Estimates for ideal, clean interfaces

formula	functional	remark	work of separation (WoS) [J/m^2]
LaZn(100) [Pm-3m] grown on TiIr<sub>3</sub>(110) [Pm-3m]	surrogate r²SCAN+rVV10	-	4.45
CoAl<sub>2</sub>O<sub>4</sub>(100) [Fd-3m] grown on KZnF<sub>3</sub>(100) [Pm-3m]	surrogate r²SCAN+rVV10	-	2.15
Hf<sub>2</sub>S(0001) [P6<sub>3</sub>/mmc] grown on V<sub>2</sub>C(111) [Pbcn]	surrogate r²SCAN+rVV10	-	4.22
BiVO<sub>4</sub>(110) [C2/c] grown on BaAgSb(10-10) [P6<sub>3</sub>/mmc]	surrogate r²SCAN+rVV10	-	0.9
WSi<sub>2</sub>(110) [I4/mmm] grown on YMg(110) [Pm-3m]	surrogate r²SCAN+rVV10	-	2.98
Zr<sub>3</sub>Te(100) [I-4] grown on TbAs(100) [Fm-3m]	surrogate r²SCAN+rVV10	-	1.9
Fm-3m Pt(111) on I4/mcm Ni2B(101)	surrogate r²SCAN+rVV10	-	4.4
LaNi<sub>2</sub>(111) [Fd-3m] grown on BaAl<sub>2</sub>O<sub>4</sub>(0001) [P6<sub>3</sub>22]	surrogate r²SCAN+rVV10	this method failed a lab check: work of separation	2.47